LiMg4CoF12 (#4) was studied in ML-r2SCAN shifted to the HSE06 gap, where its estimated absorption edge offset above E_g equals 0.042 eV.
Li12Si21Ge2 (#193) was studied in ML-r2SCAN shifted to the HSE06 gap, where its estimated absorption edge offset above E_g equals 0.635 eV.
Within ML-r2SCAN shifted to the HSE06 gap, Y2LaTlO6 (#146) is found to have an estimated absorption edge offset above E_g of 0.298 eV.
Tl6Cu3As2Au3S12 (P-3m1) was studied in ML-r2SCAN+rVV10 shifted to the HSE06 gap, where its estimated absorption edge offset above E_g equals 0.218 eV.
NaPdInO3 (#63) was studied in ML-r2SCAN+rVV10 shifted to the HSE06 gap, where its estimated absorption edge offset above E_g equals 0.694 eV.
Within ML-r2SCAN shifted to the HSE06 gap, Cu3Mg3Te2O12 (#199) is found to have an estimated absorption edge offset above E_g of 0.054 eV.
Within ML-r2SCAN+U shifted to the HSE06 gap, CsZnCoF6 (C2/c) is found to have an estimated absorption edge offset above E_g of 0.049 eV.
Rb2V2Fe2Te2WO18 (#2) was studied in ML-r2SCAN+U shifted to the HSE06 gap, where its estimated absorption edge offset above E_g equals 0.106 eV.
Within ML-r2SCAN shifted to the HSE06 gap, LiCdTlCl6 (#163) is found to have an estimated absorption edge offset above E_g of 0.136 eV.
Li2MgPdO4 (P2/m) was studied in ML-r2SCAN shifted to the HSE06 gap, where its estimated absorption edge offset above E_g equals 0.604 eV.
Within ML-r2SCAN shifted to the HSE06 gap, Cs2YZnPtF10 (P312) is found to have an estimated absorption edge offset above E_g of 0.329 eV.
Within ML-r2SCAN shifted to the HSE06 gap, CaAl2TiO6 (#8) is found to have an estimated absorption edge offset above E_g of 0.142 eV.